Surrogate-model predictions

ML-r²SCAN+rVV10 predicts that GaAs(100) [F-43m]/Cu<sub>3</sub>NbS<sub>4</sub>(100) [P-43m] has a work of separation of 1.04 J/m². ML-r²SCAN+rVV10 predicts that V(110) [Im-3m]/NiMnSb(110) [F-43m] has a work of separation of 4.13 J/m². ML-r²SCAN+rVV10 gives RuB<sub>2</sub>(001) [Pmmn]/Dy(0001) [P6<sub>3</sub>/mmc] a work of separation of 4.02 J/m². ML-r²SCAN+rVV10 predicts that P63/mcm Hf5Si3(10-10) on Cmcm YGe(111) has a work of separation of 2.42 J/m². ML-r²SCAN+rVV10 predicts that Ni<sub>2</sub>In<sub>3</sub>(10-10) [P-3m1]/LaSeF(10-12) [P6<sub>3</sub>/mmc] (remark: this method failed a lab check: work of separation) has a work of separation of 1.2 J/m². ML-r²SCAN+rVV10 predicts that TaS<sub>2</sub>(0001) [P6<sub>3</sub>/mmc]/RuB<sub>2</sub>(001) [Pmmn] has a work of separation of 2.02 J/m². ML-r²SCAN+rVV10 predicts that MgB<sub>2</sub>(10-11) [P6/mmm]/Cs(110) [Im-3m] has a work of separation of 0.73 J/m². ML-r²SCAN+rVV10 gives Rb<sub>2</sub>PtS<sub>2</sub>(013) [Immm]/Na<sub>2</sub>HgO<sub>2</sub>(001) [I4/mmm] a work of separation of 0.44 J/m². ML-r²SCAN+rVV10 predicts that Ti<sub>2</sub>AlN(10-10) [P6<sub>3</sub>/mmc]/LaMg<sub>3</sub>(110) [Fm-3m] has a work of separation of 1.72 J/m². ML-r²SCAN+rVV10 predicts that FeCo(110) [Pm-3m]/NdMg<sub>2</sub>(110) [Fd-3m] has a work of separation of 2.91 J/m². ML-r²SCAN+rVV10 predicts that P21/m HfTe3(001) on Fd-3m LaRu2(100) has a work of separation of 1.61 J/m². ML-r²SCAN+rVV10 predicts that In(101) [I4/mmm]/Bi(0001) [R-3m] has a work of separation of 0.56 J/m².